Estimates, from a fitted model

For each compound: ML-estimated band gap [eV]; ML-estimated Debye temperature Θ_D [K]
SiAsSe3, 1.72 190
O$_2$PtS$_5$ (#63), 1.79 200
AlZnVO$_5$, 3.00 540
ZnSbS, 1.14 250
SnH$_5$CBr$_{1.31}$N$_2$I$_{1.69}$, 1.85 150
Br$_6$Cs$_2$Se, 2.19 130
Rb$_{1.75}$K$_{0.25}$SnBr$_6$, 2.85 130
Ba1.724H2.447Cl0.98I0.02 (P-3m1), 3.13 240
VS$_3$, 0.92 320
Pr(BiSe$_2$)$_3$, 0.45 180
K$_8$Al$_2$Te$_3$F$_{26}$, 5.25 260
B$_3$ClO$_4$, 7.55 450
Zn$_{0.73}$Be$_{0.27}$Te, 2.65 250
AgLi$_3$B$_4$O$_8$, 4.27 490
Ge1 Hg1 O3 (R-3), 2.95 290
Cs$_{0.87}$Rb$_{0.13}$Ga$_3$, 0.69 210
AsH$_6$AuGa$_4$O$_2$F$_6$, 3.39 230
Mg$_{0.96}$Cd$_{0.04}$Te, 3.38 200
Cr2NiSO7, 2.75 510
GaP$_{0.6}$Sb$_{0.4}$, 1.51 350
Ca0.67Sr0.33TiO3, 3.30 600
Ce$_{0.89}$Fe$_4$As$_{9.616}$Sb$_{2.404}$, 0.05 380
Ba$_2$LaTaO$_6$ (#225), 4.48 330
B$_{1.8}$Al$_{0.2}$PAs, 1.95 700
Y$_3$HfAsSe$_2$S$_7$, 1.65 260
K$_2$TeO$_2$, 2.48 250
Zn$_{0.9}$Mg$_{0.1}$OP$_{0.06}$, 3.45 430
Ba0.2K0.8SbO3 (Pm-3m), 3.30 510
Ti0.45Ge0.55O2, 3.43 690
CdH$_8$Ge$_4$Pb$_2$Br$_2$O$_4$, 2.60 190
Hg$_{0.95}$Be$_{0.05}$S, 1.27 150
Cs1.85Rb0.15NaYI6, 3.82 120